rhombohedral magnesium hafnium boride MgHfB₃ (011̄5) surface in R3̄m
functional: ML-RPBE
adsorption energy of CO by RPBE: -1.59 eV

monoclinic Ba₂GeTe₃ (201̄) surface in C2/c
functional: an ML model of the study of adsorption in HSE06+D4 (starting from r²SCAN's structures)
adsorption energy of COOH by HSE06+D4: -0.11 eV

rhombohedral barium gallium antimonide BaGa₂Sb₂ (123̄2) surface in R3̄m
functional: an ML model of the study of adsorption in HSE06+D4 (starting from r²SCAN+rVV10's structures)
adsorption energy of H by HSE06+D4: 0.04 eV

orthorhombic lanthanum molybdenum boride LaMoB₄ (211) surface in Pbam
functional: ML-RPBE
adsorption energy of O by RPBE: -2.18 eV

trigonal niobium molybdenum oxide Nb₂Mo₄O₉ (101̄2) surface in P3̄c1
functional: ML-RPBE
adsorption energy of O by RPBE: -1.28 eV

monoclinic Fe₂Th₂Ge₂N (010) surface in C2/m
functional: ML-RPBE
adsorption energy of H by RPBE: -0.54 eV

orthorhombic intermetallic Nd₂Sn₂Au (011) surface in Immm
functional: ML-RPBE
adsorption energy of CO by RPBE: -0.63 eV

La3SrONSe3 in P21/m, (001) surface
functional: an ML model of the study of adsorption in HSE06 (starting from r²SCAN's structures)
adsorption energy of OH by HSE06: 0.47 eV

tetragonal intermetallic Mg₂CuFe₂ (001) surface in I4/mmm
functional: an ML model of the study of adsorption in HSE06 (starting from r²SCAN's structures)
adsorption energy of O by HSE06: -1.28 eV

Y2Rh4Ga5 in Fmmm, (001) surface
functional: ML-RPBE
adsorption energy of CO by RPBE: -1.43 eV

tetragonal barium tantalum oxide Ba₇Ta₃O₂ (110) surface in I4/mmm
functional: ML-BEEF-vdW, on RPBE's structures
adsorption energy of CO by BEEF-vdW: -1.87 eV

hexagonal tungsten telluride WTe₂ (101̄2) surface in P6₃/mmc
functional: an ML model of the study of adsorption in HSE06+D4 (starting from r²SCAN+rVV10's structures)
adsorption energy of S by HSE06+D4: -0.38 eV